Neither calculated nor measured, every value below is a machine-learned model's estimate of what the named method would find. Some random noise has been added.

In the surrogate r2SCAN description of ZrO2(110) (polar orthorhombic hafnia structure) covered first with 1.2e15 atoms/cm² of O and then with Pd(001) (remark: not checked against measurements), the work of adhesion (energy per area to part the interface into relaxed surfaces, leaving the impurity where the energy is lower) is 0.1 J/m2.
If you need the relaxed work of adhesion for an interface holding an amount of N equivalent to 0.88 ML between In(101) and Ti-ended Mn5Si3-type Ti5Si3(0001) (remark: this method has passed no lab check, and failed one on pairs that react), surrogate r2SCAN+rVV10 gives 1.2 J/m2.
The defect-pair binding energy (all species neutral, positive for attraction) for Y substituting for Si in the first coordination shell of a single Si vacancy in SiGe (F-43m), according to surrogate HSE06, is about 3.0 eV.
Based on surrogate r2SCAN+rVV10, the relaxed work of separation for baddeleyite-type ZrO2(-111) covered first with S impurities at 3.8e14 cm⁻² and then with Pb(111) (remark: this method failed a lab check: a work of adhesion's change between two substrates) is estimated at 0.6 J/m².
The surrogate HSE06 result for the neutral-state binding energy of the nearest-neighbour pair of a single Co atom replacing Hf and Sr substituting for Hf in monoclinic HfO2 is 0.2 eV.
